These calculated values have been blurred a little, so none is exact.

Density functional theory with approximate HSE06 puts the pair binding energy (positive if bound) for (Al_C-Sn_C)• from Al_C• + Sn_C× for an aluminum substitutional paired with a tin substitutional in carbon (C) (Fd-3m, cubic) at 3.6 eV.
At the approximate r2SCAN level, the pair binding energy (positive if bound) for (C_Si-vanadium_Si)′ from C_Si× + vanadium_Si′ for carbon on the silicon site paired with vanadium replacing silicon in 4H-carborundum (P6_3mc, hexagonal) is -0.13 eV.
The approximate HSE06 functional places the pair binding energy (positive if bound) for Fermi level at the conduction band minimum for C on Ga's site next to O on N's site in wurtzite GaN (P63mc) at 1.28 eV.
For a carbon substitutional paired with a lithium interstitial in elemental silicon (Si), the pair binding energy (positive if bound) for Fermi level at the valence band maximum expected from approximate HSE06 is -0.13 eV.
Applied to zinc replacing copper paired with zinc replacing copper in dicopper oxide (Cu2O) (Pn-3m, cubic), approximate r2SCAN gives the pair binding energy (positive if bound) for (Zn_Cu-Zn_Cu)•• from Zn_Cu• + Zn_Cu• as 0.01 eV.
With approximate PBE0, the pair binding energy (positive if bound) for (Sn_Zn-V_Zn)× from Sn_Zn•• + V_Zn′′ for Sn on Zn's site next to a vacancy of Zn in wurtzite ZnO (P63mc) is 2.02 eV.
